orthorhombic AlAs3O6 (Cmc21) by ML-r2SCANh => electronic permittivity 3.2
rhombohedral ScInSe2 (R3m), hydrogen interstitial, growth conditions most conducive to defect formation by ML-r2SCAN+rVV10 with HSE06 band edges (remark: further charges may be stable) => formation energy with Fermi level in mid gap 1.2 eV
Mg32Pt16CuSn15 (Fmm2) by ML-r2SCAN meta-GGA => estimated band gap 0.0 eV
hexagonal Ce2HfMg4Zn6Ru3Pt2 (P63/mmc) by ML-r2SCAN meta-GGA => formation energy -0.5 eV/atom